| Compound | Symmetry | Method | Result |
|---|---|---|---|
| MnGeTe<sub>3</sub> | P2<sub>1</sub>/m | ML-r2SCAN+rVV10 | stiffness coefficient c<sub>13</sub> 23 GPa |
| Ca<sub>5</sub>Ir<sub>2</sub>As | I4/mcm | ML-r2SCAN | ε<sub>2</sub>^inter(1.5 eV) 11 |
| Dy2IrB6 | Pbam | ML-r2SCAN | reflectivity (650 nm) 41 % |
| YVO<sub>3</sub> | Imma | ML-r2SCAN+U | Weiss temperature 62 K |